Estimates, from a fitted model

For each compound: ML-estimated bandgap [eV]; ML-estimated bulk modulus [GPa]; ML-estimated Young's modulus E [GPa]; ML-estimated melting point T_m [kelvins]
Ho₂HfSc₂O₈ | 5.05 170 229 2495
DyTlTe2 | 0.95 33 49.6 1488
Cs₂SnBr₃.₇Cl₂.₃ | 3.51 10 14.0 790
Ta(SCl)₂ | 1.91 34 45.5 924
Sn0.9Ge0.1Se (space group Pnma) | 0.87 34 42.7 944
Ba₀.₉₅Mn₀.₀₅CeCuS₃ (space group Pnma) | 1.80 55 74 1540
NiSRuO₆ | 1.85 90 113 1205
HoHSeO₅ (space group P2₁/c) | 4.88 77 91 1068